Machine-learning estimates, not calculations

SrZnO2(001) covered by Au(110) | ML-estimated r²SCAN+rVV10 (remark: this method failed a lab check: work of separation) | work of separation (WoS): 1.2 J/m2